Machine-learning estimates, not calculations

crystal, case, method, binding energy (attraction positive) for In_Hf(-1) + Co_i(+3) → In_Hf–Co_i(+2) [eV]
polar orthorhombic HfO2, In on Hf's site next to interstitial Co, ML-HSE06, 0.9